rhombohedral Ba₂Bi₁₂Te₂₁ in R3̄ was studied in ML-r2SCAN+rVV10, where its interband imaginary permittivity ε″ at 1.5 eV equals 12.6.